melt-quenched amorphous Hf₂₄Ge₂₇S₄₉ (at.%) was studied in ML-r2SCAN+rVV10 (remark: a learned potential made the glass), where its energy of formation ΔE_f equals -0.88 eV atom⁻¹.
Within ML-DFT-r2SCAN, the niobyl arsenate (101) surface in P4₂/m is found to have an ionization energy of 8.37 eV.
Within ML-r2SCAN+rVV10, Fe(110) on C(111) (diamond structure) (remark: this method failed a lab check) is found to have an interfacial work of separation of 2.51 J/m².
CeNbN₃ (cerium niobium nitride) in Pnma was studied in ML-HSE06 with spin-orbit coupling where it matters, averaged at 300 K, over all directions, where its HSE06 mean hole effective mass m_h* equals 0.81 m0.